# Estimates from a network trained on simulations (not calculations)

ML-r2SCAN run on PbRb4S4 (P-1), at 300 K finished: heat capacity weighted anharmonic linewidth percent of frequency = 6.41
ML-r²SCAN+U run on Ag3Al4LiO8 (P2_1/m), at 300 K finished: heat capacity weighted anharmonic linewidth percent of frequency = 1.56
ML-r2SCAN run on IrCoSrO6 (P-31c), at 300 K finished: heat capacity weighted anharmonic linewidth percent of frequency = 1.34
ML-r2SCAN run on Ti5Cr3O16 (Cm), at 300 K finished: heat capacity weighted anharmonic linewidth percent of frequency = 2.76
ML-r2SCAN run on ZrZn2O4 (Cmmm), at 300 K finished: heat capacity weighted anharmonic linewidth percent of frequency = 4.77
ML-r²SCAN+U run on BaCdCoF7 (Pc), at 300 K finished: heat capacity weighted anharmonic linewidth percent of frequency = 6.80
ML-r2SCAN run on Ag3SbS3 (R3c), at 300 K finished: heat capacity weighted anharmonic linewidth percent of frequency = 7.09
ML-r²SCAN+U run on Mn2VP3O12 (C2/c), at 300 K finished: heat capacity weighted anharmonic linewidth percent of frequency = 4.67